GaO in Immm by ML-HSE06 hybrid DFT => electronic contribution to the dielectric constant 4.27
Al3OF7 in C2 by ML-r2SCAN meta-GGA => electronic contribution to the dielectric constant 2.09
MgNa$_{3}$O$_{24}$Ta$_{3}$W$_{4}$Zr in Pmm2, No. 25 by ML-r2SCAN meta-GGA => electronic contribution to the dielectric constant 4.82
N$_{2}$S$_{3}$Y$_{4}$ in Pnnm, No. 58 by ML-HSE06 hybrid DFT => electronic contribution to the dielectric constant 5.63